{"compound": "CuMn₂Rb₂S₄", "space_group": "Fmmm", "method": "ML-r2SCAN+rVV10", "bulk modulus K [GPa]": 31.0}
{"compound": "HoGaAsO", "space_group": "P63/mmc", "method": "ML-DFT (r2SCAN)", "modulus of elasticity in shear [GPa]": 56}
{"compound": "monolayer WSSe (S side down) on RuAl(110)", "method": "ML-r2SCAN+rVV10 with HSE06 band edges", "remark": "this method failed a lab check", "Schottky barrier height for electrons [eV]": 0.70}
{"compound": "AlGaS2", "space_group": "Pnma", "system": "(100) surface", "method": "ML-r2SCAN+rVV10", "ionization potential [eV]": 6.12}
{"compound": "Sr3GeO", "space_group": "Pm-3m", "system": "Sr vacancy", "method": "ML-r2SCAN with HSE06 band edges", "remark": "further charges may be stable", "(0/-1) charge transition level above the VBM [eV]": 0.00}
{"compound": "CuPrZn₄(1 0 0) surface", "space_group": "F4̄3m", "method": "ML-DFT (r2SCAN)", "workfunction [eV]": 3.93}
{"compound": "trigonal MgO₂H₂(0001)/InScZnO₄(112̄0) (R3m) junction", "method": "ML-r2SCAN+rVV10", "remark": "this method failed a lab check", "separation work [J m⁻²]": 0.78}
{"compound": "Sr3Al8Zn7Ga4", "space_group": "Pmmm", "method": "ML-DFT (r2SCAN)", "ħω_p [eV]": 4.54}
{"compound": "ordered Sn₀.₈₇₅Ge₀.₁₂₅O₂", "space_group": "Immm", "system": "substitutional Co impurity at the Ge site (CoGe)", "method": "an ML model of the study of a defect (r2SCAN, against HSE06's band edges, with one trapped carrier's self-interaction removed)", "remark": "further charges may be stable", "defect formation energy at mid-gap under the most favorable growth conditions [eV]": 1.33}
{"compound": "Cu3GeH", "space_group": "Pm-3m", "system": "(100) surface", "method": "ML-RPBE", "RPBE ΔE_ads(*H) [eV]": 0.07}
{"compound": "Mo–Si metallic glass (71 at.% Mo and 29 at.% Si)", "method": "ML-DFT (r2SCAN)", "remark": "a learned potential made the glass; the modulus is about 15% above a fully relaxed glass's", "E [GPa]": 204}
{"compound": "Ti–Al–P metallic glass (67 at.% Ti, 20 at.% Al and 13 at.% P)", "method": "ML-DFT (r2SCAN)", "remark": "a learned potential made the glass; the modulus is about 15% above a fully relaxed glass's", "E [GPa]": 132}
{"compound": "BaBeO₂₄Rb₄V₈", "space_group": "Pba2", "method": "ML-DFT (r2SCAN)", "conduction-band effective mass [m_e]": 11.8}
{"compound": "As₂HfO₇", "space_group": "P2₁2₁2₁", "method": "ML-DFT (PBEsol)", "ΔEf [eV/atom]": -1.93}
{"compound": "amorphous Lu1O1.29N0.14 on SiGe", "method": "ML-r2SCAN with hybrid band edges", "remark": "a learned potential made the glass; this method failed a lab check", "conduction-band offset ΔEc (barrier for electrons) [eV]": 1.90}
{"compound": "La12NbIrRh6Au2", "space_group": "C2/m", "method": "ML-DFT (r2SCAN)", "ħω_p [eV]": 2.38}
{"compound": "monolayer PtS2 on Co(10-10)", "method": "ML-r2SCAN+rVV10", "unrelaxed work of adhesion [J m⁻²]": 2.06}
{"compound": "Ag₂Y₃Zn₉", "space_group": "Immm", "method": "ML-DFT (r2SCAN)", "modulus of elasticity in shear [GPa]": 41.4}
{"compound": "Co₂InSi(21̄1̄2) surface", "space_group": "P3̄1m", "method": "ML-DFT (r2SCAN)", "workfunction [eV]": 4.49}
{"compound": "AsGaSe₅Sr₂", "space_group": "Cmc2₁", "method": "ML-hybrid DFT (HSE06)", "predicted energy band gap [eV]": 1.74}
{"compound": "CuP3", "space_group": "Cmce", "system": "Cu and P on each other's sites, charge: 0", "method": "ML-DFT (r2SCAN)", "site-exchange energy for two neighboring atoms [eV]": 2.11}
{"compound": "CaHfₓTi₁₋ₓO₃ (x = 0.5)/Ba₀.₅Ca₀.₅Zr₀.₂₅Hf₀.₇₅O₃, (001) orientation, at the in-plane lattice constant of SrTiO₃", "method": "an ML model of a dielectric-dependent hybrid+SOC", "remark": "this method failed a lab check", "band offset VBM(CaHf₀.₅Ti₀.₅O₃) − VBM(Ba₀.₅Ca₀.₅Zr₀.₂₅Hf₀.₇₅O₃) [eV]": 0.25}
{"compound": "CrFO₄Se(1 0 1̄) surface", "space_group": "C2/c", "system": "from the bulk band edges", "method": "ML-hybrid DFT (HSE06)", "ionization potential [eV]": 9.22}
{"compound": "B₂MgMn₂Sc₂Se₅", "space_group": "P6̄m2", "method": "ML-DFT (r2SCAN)", "remark": "without LO-TO splitting", "maximum zone-center phonon frequency (no LO-TO splitting) [cm^-1]": 681}